Rough figures, taken from calculations and perturbed at random

formula & space group & system & method & remark & result \\
\hline
zinc-blende Si0.5Ge0.5 & - & silicon divacancy, ordered alloy phase & approximate hybrid DFT (HSE06) & v_Si–v_Si(+1) can rearrange into a lower defect; v_Si–v_Si(0) can rearrange into a lower defect; v_Si–v_Si can rearrange into a lower defect & (1+/0) donor level below the conduction band 0.33 eV \\
2H-WSe2 & P63/mmc & O on Se's site next to interstitial H & approximate hybrid DFT (HSE06) & - & (1+/0) donor level below the conduction band 0.19 eV \\
AlN & - & N vacancy neighboring S substituting for N & approximate hybrid DFT (HSE06) & S_N–v_N(+4) may not be converged & (4+/3+) transition level below the conduction band 5.46 eV \\
4H-SiC & - & Sc substituting for Si neighboring P substituting for Si & approximate hybrid DFT (HSE06) & - & (1+/0) donor level below the conduction band 2.43 eV \\
monoclinic ordered Hf0.5Zr0.5O2 & Pc, #7 & O vacancy neighboring C substituting for O, ordered alloy phase & approximate hybrid DFT (HSE06) & the host may rearrange around C_O–v_O(+6); C_O–v_O(+6) may not be converged & (6+/3+) transition level below the conduction band 3.03 eV \\
tetragonal HfSiO4 & I4_1/amd, #141 & O vacancy neighboring Al substituting for Si & approximate hybrid DFT (HSE06) & - & (1+/0) donor level below the conduction band 3.3 eV \\
ferroelectric orthorhombic HfO2 & - & N substituting for O neighboring C substituting for O & approximate hybrid DFT (HSE06) & C_O–N_O(+5) may not be converged & (5+/3+) transition level below the conduction band 3.89 eV \\
hexagonal La2O3 & - & Y substituting for La neighboring Hf substituting for La & approximate hybrid DFT (HSE06) & - & (0/1−) acceptor level below the conduction band 0.56 eV \\